a-Mg₂₁.₃Si₂₀.₄O₅₀.₇N₇.₆
functional: ML-r2SCAN+rVV10
remark: a learned potential made the glass
Young's modulus: 114 GPa